Surrogate-model predictions

TaO₂(100)/Ti₆O(0001) interface; ML-estimated r²SCAN+rVV10; interfacial work of separation 4.04 J m-2
YCrO₃(001)/Si₂N₂O(100) interface; ML-estimated r²SCAN+rVV10; interfacial work of separation 3.35 J m-2
Bi(0001) on a N-terminated Ti₃AlN(111) (antiperovskite structure) substrate; ML-estimated r²SCAN+rVV10 (remark: this method has passed no lab check, and failed one on pairs that react); interfacial work of separation 0.7 J m-2
Y(0001) on a LaGaO₃(010) (orthorhombic perovskite structure) substrate; ML-estimated r²SCAN+rVV10 (remark: this method failed a lab check: a work of adhesion's change between two substrates); interfacial work of separation 3.86 J m-2
K₂S(111)/AgI(111)B interface; ML-estimated r²SCAN+rVV10; interfacial work of separation 0.52 J m-2
NbRuSb(100)/KF(100) interface; ML-estimated r²SCAN+rVV10; interfacial work of separation 0.49 J m-2
Pnma PdSi(111) on P21/m Ir4Si5(100); ML-estimated r²SCAN+rVV10; interfacial work of separation 2.68 J m-2
PtSe₂(0001)/AgI(110) interface; ML-estimated r²SCAN+rVV10 (remark: this method failed a lab check: work of separation); interfacial work of separation 0.22 J m-2
Fm-3m SnTe(100) on Pnma Ca2Sn(100); ML-estimated r²SCAN+rVV10; interfacial work of separation 1.1 J m-2
AlSb(110)/Sr₃P₂O₈(011̄2) interface; ML-estimated r²SCAN+rVV10; interfacial work of separation 0.54 J m-2
Im-3m Ta(110) on P63/mmc Hf2S(10-10); ML-estimated r²SCAN+rVV10; interfacial work of separation 3.22 J m-2
Ce(001) on a Mo₂N(100) (anti-anatase structure) substrate; ML-estimated r²SCAN+rVV10 (remark: this method has passed no lab check, and failed one on pairs that react); interfacial work of separation 3.24 J m-2
ZnF₂(110)/CaS(100) interface; ML-estimated r²SCAN+rVV10; interfacial work of separation 0.76 J m-2
NiSi₂(111)/LiF(100) interface; ML-estimated r²SCAN+rVV10 (remark: this method failed a lab check: work of separation); interfacial work of separation 0.26 J m-2
P63/mmc AlTi4N3(0001) on Pm-3m NiAl(110); ML-estimated r²SCAN+rVV10; interfacial work of separation 4.51 J m-2
Cmcm CaAg(001) on I4/mcm TiSb2(110); ML-estimated r²SCAN+rVV10; interfacial work of separation 1.58 J m-2